Surrogate-model predictions

estimated r²SCAN+rVV10 run on Mo(110) (Im-3m) deposited on HfS3(001) (P21/m) (remark: this method failed a lab check: work of separation) finished: work of separation W_sep = 3.04 J/m2